Na2ZnAlF7 in Imma by ML-r²SCAN => highest infrared-active longitudinal optical mode frequency 708 cm⁻¹
CoLa₃O₆Se₃W in Pccn, no. 56 by ML-r²SCAN => mean sound speed 2.95 km s⁻¹
Cs3V2F9 in P63/mmc by ML-r2SCAN+rVV10 shifted to the HSE06 gap => n(E ⊥ c) at 589 nm 1.53
In2H10PbI10O9 in P21/c by ML-r²SCAN => r²SCAN bandgap excluding SOC 2.06 eV
CrTiTaO6 in P312 by ML-r²SCAN => density 6.61 g cm⁻³
Cs₂CuGe₃Ir₄ in P4̄m2, no. 115 by ML-r²SCAN => σ_abs/V for a small spherical nanoparticle in water at λ = 700–1350 nm 6.07 μm²/μm³
AgInTeS in C2/m, at 300 K by ML-r2SCAN+rVV10 => median phonon mean free path for heat conduction 15.7 nm
As₅FY₆ in C2/m, no. 12 by ML-r2SCAN+rVV10 => interband ε2 at 1.5 eV 2.42